Surrogate-model predictions for real and hypothetical materials.

Compound; Space group; System; Method; Remark; Result
two-layer TaMoTe4 slab; -; -; ML-r2SCAN+rVV10; this method failed a lab check; reversible work of separation per unit interface area 0.368 J m-2
amorphous SiO2/HfO2 with a mixed-oxide dipole layer (50% Be, 50% Gd); -; -; ML-DFT (r2SCAN); "a learned potential made the glass; this method failed a lab check; the HfO2 is largely crystalline"; threshold-voltage change (ΔVTH) -0.230 V
GdZnBi2; #129; -; ML-DFT-PBEsol; -; room-temperature resistivity 36.3 uOhm cm
RuPdZn6; Fm-3m; Pd migration by the vacancy mechanism, path: the easiest; ML-r2SCAN on a learned potential's paths; -; migration barrier 1.94 eV
(H3O)Ag(HSeO4)2; #14; -; ML-r2SCAN+rVV10; -; me* 0.58 m_0
CaSe; #62; Se vacancy migration, ion charge: -2, path: the easiest; ML-HSE06 on a learned potential's paths; -; migration barrier 1.46 eV
omega-phase Ti; -; V in dilute solid solution; ML-DFT (r2SCAN); -; E_sol relative to the pure solute element 0.48 eV
W; -; Mn in dilute solid solution; ML-DFT (r2SCAN); -; E_sol relative to the pure solute element 0.63 eV